ML estimates for materials that may not exist

At the ML-r²SCAN level, Ta₃Rh deposited on a-Al₂O₃ (remark: a learned potential made the glass; this method failed a lab check) shows a Φm,eff of 3.9 eV.
At the ML-r²SCAN level, InIr deposited on a-ZrO₂ (remark: a learned potential made the glass; this method failed a lab check) shows a Φm,eff of 4.1 eV.